a-Sr$_{0.48}$Si$_{0.34}$La$_{0.18}$O$_{0.82}$N$_{0.41}$
functional: an ML model of a learned potential
dens.: 4.4 g/cm3

Ag$_2$HgS$_4$Si (100) surface (I-4, no. 82)
functional: an ML model of the study of adsorption in HSE06+D4 (starting from r2SCAN's structures)
adsorption energy of hydrogen from HSE06 with the D4 dispersion correction: 0.6 eV